A fitted model's guesses for materials that may not exist (not simulated directly):

With ML-r²SCAN, we obtain for Au<sub>10</sub>Os<sub>6</sub>Fe<sub>4</sub>Hf<sub>15</sub> in Pm-3m a plasma energy of 2.9 eV. Calculations on Cu<sub>3</sub>V<sub>2</sub>Sb<sub>4</sub> in P6<sub>3</sub>/mmc with ML-r²SCAN yield a plasma energy of 2.3 eV. With ML-r²SCAN, we obtain for HfVO in P4/nmm a plasma energy of 3.7 eV. Calculations on Ba2Pd6GaSb in R-3m with ML-r²SCAN yield a plasma energy of 1.7 eV. With ML-r²SCAN, we obtain for Ti<sub>5</sub>GaSe<sub>8</sub> in Cm a plasma energy of 1.1 eV. With ML-r²SCAN, we obtain for Al<sub>4</sub>GaY<sub>5</sub> in P4/mmm a plasma energy of 3.3 eV. With ML-r²SCAN, we obtain for Ca3CrB7 in Cmcm a plasma energy of 1.7 eV. With ML-r²SCAN, we obtain for Al<sub>4</sub>TiSi<sub>2</sub> in P4<sub>2</sub>/mnm a plasma energy of 4.1 eV. With ML-r²SCAN, we obtain for Al<sub>4</sub>IrPrSi<sub>2</sub> in P4/mmm a plasma energy of 3.6 eV. Calculations on HfMn4Pt15 in P4/mmm with ML-r²SCAN yield a plasma energy of 4.4 eV. Calculations on cerium in P6<sub>3</sub>/mmc with ML-r²SCAN, from the Fermi surface yield an average unscreened plasma frequency of 4.1 eV. With ML-r²SCAN, we obtain for Zr<sub>8</sub>CSeN<sub>5</sub> in R3m a plasma energy of 3.2 eV. Calculations on GaIn in P2<sub>1</sub>3 with ML-r²SCAN yield a plasma energy of 7.7 eV. With ML-r²SCAN, from the Fermi surface, we obtain for FeNi4Al5 in P4/mmm an average unscreened plasma frequency of 4.8 eV. With ML-r²SCAN, we obtain for Ag<sub>2</sub>MgSr<sub>2</sub> in C2/c a plasma energy of 3.5 eV. With ML-r²SCAN, we obtain for InPd6Te2 in P-62m a plasma energy of 3.6 eV. With ML-r²SCAN, we obtain for Zn<sub>2</sub>IrMg in Fm-3m a plasma energy of 7.0 eV. Calculations on AlNi<sub>2</sub>Ti<sub>4</sub>Ge<sub>4</sub> in Amm2 with ML-r²SCAN yield a plasma energy of 2.0 eV. With ML-r²SCAN, we obtain for Ga<sub>2</sub>Os<sub>2</sub>Sr in I4/mmm a plasma energy of 2.9 eV. Calculations on Sn<sub>2</sub>Ti<sub>4</sub>Hf<sub>3</sub> in C2/m with ML-r²SCAN yield a plasma energy of 1.7 eV. Calculations on LuN<sub>4</sub> in Cmce with ML-r²SCAN yield a plasma energy of 3.6 eV. Calculations on AlFr<sub>2</sub>Te<sub>3</sub>O<sub>12</sub> in P4mm with ML-r²SCAN yield a plasma energy of 1.2 eV. Calculations on ZnZr<sub>4</sub> in I4/m with ML-r²SCAN yield a plasma energy of 3.4 eV. Calculations on La<sub>2</sub>Ca<sub>2</sub>Sr<sub>4</sub>RaBa in P-6m2 with ML-r²SCAN yield a plasma energy of 1.3 eV. With ML-r²SCAN, we obtain for LaBa<sub>3</sub>Ge<sub>4</sub> in Pmmn a plasma energy of 1.9 eV. Calculations on HfScGe<sub>2</sub> in P4/mmm with ML-r²SCAN yield a plasma energy of 5.3 eV. Calculations on TaNb5WBi in Cmmm with ML-r²SCAN yield a plasma energy of 3.6 eV. Calculations on AgNi<sub>2</sub>Co<sub>2</sub>FeK<sub>2</sub> in P3m1 with ML-r²SCAN yield a plasma energy of 3.7 eV. Calculations on MgTi<sub>3</sub>N in I4 with ML-r²SCAN yield a plasma energy of 2.2 eV. Calculations on NiCu<sub>3</sub>Ti<sub>4</sub> in R-3m with ML-r²SCAN yield a plasma energy of 3.1 eV. Calculations on Yb<sub>4</sub>Ge<sub>2</sub>P<sub>3</sub>Ru<sub>5</sub> in P4mm with ML-r²SCAN yield a plasma energy of 2.2 eV. Calculations on NbTa<sub>7</sub> in I4/mmm with ML-r²SCAN yield a plasma energy of 7.8 eV.